Surrogate-model predictions

- Co2MnSi (110) (Fm-3m)/Li2Te (110) (Fm-3m): estimated r²SCAN+rVV10 (remark: this method failed a lab check: work of separation) separation work 1.02 J/m2
- Pca21 HfO2(100) on P2/c InTaO4(010): estimated r²SCAN+rVV10 separation work 2.69 J/m2